Surrogate-model predictions

Pm-3m YZn(100) on P63/mmc V2AlC(0001) by ML-estimated r2SCAN+rVV10 -> work of separation 3.76 J/m²
hexagonal MgB$_{2}$(10-11) on an orthorhombic Na$_{2}$PtO$_{2}$(001) substrate by ML-estimated r2SCAN+rVV10 (remark: this method failed a lab check: work of separation) -> work of separation 1.32 J/m²
Sr(111) on KMgF3(110) (cubic perovskite structure) by ML-estimated r2SCAN+rVV10 (remark: this method failed a lab check: a work of adhesion's change between two substrates) -> work of separation 0.54 J/m²
rhombohedral Y$_{2}$C(10-14) on a hexagonal CdSe(11-20) substrate by ML-estimated r2SCAN+rVV10 (remark: this method failed a lab check: work of separation) -> work of separation 1.67 J/m²
orthorhombic Pd$_{2}$B(110) on a tetragonal MoO$_{2}$(101) substrate by ML-estimated r2SCAN+rVV10 -> work of separation 1.8 J/m²
cubic Fe(110) on an orthorhombic BaPd(010) substrate by ML-estimated r2SCAN+rVV10 -> work of separation 1.47 J/m²
cubic YZn(111) on a monoclinic Ga$_{4}$GeO$_{8}$(20-1) substrate by ML-estimated r2SCAN+rVV10 (remark: this method failed a lab check: work of separation) -> work of separation 1.42 J/m²
rhombohedral NiS(02-21) on an orthorhombic AuSn$_{4}$(010) substrate by ML-estimated r2SCAN+rVV10 -> work of separation 0.87 J/m²